Estimates, from a fitted model

Each compound, then its ML-estimated highest phonon frequency [cm⁻¹]
Ge₀.₁₅Si₀.₈₅O₂: 1184
Al₄Cu₄La₃ [#71]: 284
AgBr₀.₉Cl₀.₁: 115
SnZn₈P₆O₂₅: 1207
MgKBr₃: 275
CuHo₂CaO₅: 698
MoVNdO₇: 1000
Mg₄Sb₂O₉: 750
Rb3Mo2I9: 201
CoCeSe₃: 243
MnMoO₆Tb₂: 678
RhLiBr₂: 317
Mn₂TiK₂Ge₅O₁₅: 910
AlGaMnSe₄: 337
La₀.₅₆Lu₀.₄₄As: 194
Si₄C: 739
GdAgCs₂Br₆: 185
Ge0.35Sn0.65: 235
Hf₂Sr₂Ge₃: 235
CuH₄Na₂S₄: 2479
CeSiSe₄: 437
Zn₀.₈₁Fe₀.₁₉S: 347
Ca₂SeBr₂O₃: 790
PbCs₂KO₆Br₆: 649